None of the values below was calculated or measured; each is a machine-learned estimate of what the named method would yield. Some random noise has been added.

Method: ML-predicted r2SCAN; property: segregation energy per dopant atom; structure: an interface between Hf3Si2 (U3Si2 type) and Si(111) containing an extra H atom between lattice sites (remark: an idealized interface); value: -1.6 eV.
When the Mo(110)/LaScO3(100) (orthorhombic perovskite structure) stack with 0.17 ML of N between the layers (remark: not checked against measurements) is treated with ML-predicted r2SCAN, the relaxed separation work (lower of the values for leaving the impurity on the film or on the substrate) is 1.65 J/m².
The ML-predicted r2SCAN result for the work of separation (relaxed separated slabs minus the joined interface, per unit area, with the impurity on its preferred side) of a film of Na(110) on C54-type TiSi2(001) with a sheet density of 1.2e15 C atoms per cm² at the interface (remark: not checked against measurements) is 1.12 J/m2.
The entry for Br on the Si sublattice and Sb substituting for Si in adjacent positions in the SiGe lattice (remark: all defects neutral) records the ML-predicted HSE06 pair binding energy as about 1.2 eV.
Density functional theory with ML-predicted r2SCAN puts the segregation energy for one B atom in place of a host Si atom at an interface site in the TiAl/SiGe(110) stack (remark: an idealized interface) at -0.88 eV.
Here the binding energy (neutral pair relative to its separate neutral parts, positive if bound) for Li at a site normally held by Si paired with the Cr interstitial at nearest-neighbour distance in SiGe, ordered as zinc blende (the real alloy is random) is given by ML-predicted HSE06 as 2.01 eV.
Question: For ReB2(10-10) (rhenium diboride structure) coated with Cd(0001), with Mn impurities at 1.2e15 cm⁻² at the boundary (remark: not checked against measurements), what is the relaxed separation work in ML-predicted r2SCAN? Answer: 2.9 J/m2.
Within ML-predicted r2SCAN, the interface segregation energy (referenced to the dopant inside the semiconductor, negative if the best interface site attracts it) for the Hf_i defect located at the Si(001)/ZrGe2 (C49) boundary (remark: an idealized interface) comes to -2.32 eV.
Applied to the Ni(001)/N-ended TaN(11-21) (ε-TaN structure) boundary decorated with F at a coverage of 0.53 ML (remark: this method has passed no lab check, and failed one on pairs that react), ML-predicted r2SCAN+rVV10 gives the interfacial work of separation (both surfaces relaxed, impurity retained by the one that binds it more strongly) as 0.9 J/m².
